Task: estimate the ML-HSE06 result for the (1 0 0) facet of perovskite YScO3 (from the bulk band edges).
Answer: ionization potential 7.1 eV

Task: estimate the ML-HSE06 result for the (0 0 1) facet of Sb2O5 in C2 (from the bulk band edges).
Answer: ionization potential 9.7 eV

Task: estimate the ML-HSE06 result for the (30-31) surface of La3AuGeS7 in P63 (from the bulk band edges).
Answer: ionization potential 5.9 eV

Q: What does ML-HSE06 give for the (111) surface of Ti3GeO8 in P-43m (from the bulk band edges)?
A: The ionization potential is 8.4 eV.

Q: What does ML-HSE06 give for the (10-14) surface of Li7N2I in R3m (from the bulk band edges)?
A: The ionization potential is 4.0 eV.

Task: estimate the ML-HSE06 result for the (0 0 1) facet of MgGa2HgSe4S2 in P21 (from the bulk band edges).
Answer: ionization potential 6.3 eV

Q: What does ML-HSE06 give for the (1 0 0) facet of BaCuSF in P4/nmm (from the bulk band edges)?
A: The ionization potential is 3.8 eV.

Task: estimate the ML-HSE06 result for the (1 1 0) facet of Na2YO2Cl4 in C2/m (from the bulk band edges).
Answer: ionization potential 8.2 eV

Q: What does ML-HSE06 give for the (10-11) facet of Ni2Ge(BO3)2 in R-3 (from the bulk band edges)?
A: The ionization potential is 6.6 eV.

Q: What does ML-HSE06 give for the (1 1 0) facet of LiAgSiS3 in Cc (from the bulk band edges)?
A: The ionization potential is 6.5 eV.

Q: What does ML-r²SCAN give for the (20-1) surface of Sr3TiO6 in P21/c (from the bulk band edges)?
A: The ionization potential is 4.4 eV.

Task: estimate the ML-r2SCAN+U result for the (1 1 0) facet of MgC2O4 in P21/c (from the bulk band edges).
Answer: ionization potential 8.0 eV

Q: What does ML-r²SCAN give for the (10-1) surface of CdO2 in C2/c (from the bulk band edges)?
A: The ionization potential is 5.5 eV.

Task: estimate the ML-HSE06 result for the (001) surface of C2O5 in P21 (from the bulk band edges).
Answer: ionization potential 9.8 eV

Task: estimate the ML-HSE06 result for the (100) surface of Ca2MgAl2As4 in C2/m (from the bulk band edges).
Answer: ionization potential 4.4 eV

Task: estimate the ML-HSE06 result for the (0 0 1) facet of Ra4Ti3O10 in I4/mmm (from the bulk band edges).
Answer: ionization potential 3.6 eV

Q: What does ML-HSE06 give for the (2 1 0) facet of SiS2 in Fd-3m (from the bulk band edges)?
A: The ionization potential is 7.0 eV.

Task: estimate the ML-HSE06 result for the (0 1 0) facet of (H3O)BePO4 in Pna21 (from the bulk band edges).
Answer: ionization potential 9.0 eV

Task: estimate the ML-r2SCAN+rVV10 result for the (2 1 0) facet of RbGeCl3 in Pna21 (from the bulk band edges).
Answer: ionization potential 5.7 eV

Task: estimate the ML-r2SCAN+rVV10 result for the (001) surface of VAlO5 in P4/n (from the bulk band edges).
Answer: ionization potential 7.9 eV

Task: estimate the ML-r2SCAN+rVV10 result for the (3 1 -2) facet of SeIBr in Cm (from the bulk band edges).
Answer: ionization potential 5.8 eV

Q: What does ML-HSE06 give for the (310) surface of MgCdO2 in I-42d (from the bulk band edges)?
A: The ionization potential is 6.5 eV.

Task: estimate the ML-HSE06 result for the (0 0 1) facet of CsNdTl3AgCl10 in P21/c (from the bulk band edges) (remark: 4f levels left out).
Answer: ionization potential 6.7 eV

Task: estimate the ML-r²SCAN result for the (10-11) facet of NiIrF6 in R-3 (from the bulk band edges).
Answer: ionization potential 7.3 eV

Q: What does ML-r2SCAN+U give for the (0 1 0) facet of Co2Hf2O7 in C2/m (from the bulk band edges)?
A: The ionization potential is 6.6 eV.

Q: What does ML-HSE06 give for the (0 0 1) facet of K3PO4 in C2/c (from the bulk band edges)?
A: The ionization potential is 5.2 eV.

Q: What does ML-HSE06 give for the (0 1 1) facet of LaScN2 in Pmmn (from the bulk band edges)?
A: The ionization potential is 3.1 eV.

Task: estimate the ML-HSE06 result for the (331) surface of Mg2Si in Fm-3m (from the bulk band edges).
Answer: ionization potential 3.8 eV

Q: What does ML-r²SCAN give for the (1 1 2) facet of Ba4Sn3VO12 in I4/mmm (from the bulk band edges)?
A: The ionization potential is 4.8 eV.

Task: estimate the ML-HSE06 result for the (1 1 0) facet of AgAlSe2 in I-42d (from the bulk band edges).
Answer: ionization potential 6.4 eV

Task: estimate the ML-r²SCAN result for the (10-14) facet of CdAl4As4Se in R3m (from the bulk band edges).
Answer: ionization potential 5.6 eV

Q: What does ML-HSE06 give for the (1 0 0) facet of Li2Co3O8 in C2/m (from the bulk band edges)?
A: The ionization potential is 7.3 eV.